Task: estimate the ML-r²SCAN result for Eu and Li on each other's sites in LiEu4Ac3N6 (Im-3m) (charge: 0).
Answer: defect formation energy E_form of a closely spaced antisite pair 0.93 eV

Task: estimate the ML-r²SCAN result for C and N on each other's sites in BaCN2 (R-3m) (charge: 0).
Answer: defect formation energy E_form of a closely spaced antisite pair 2.86 eV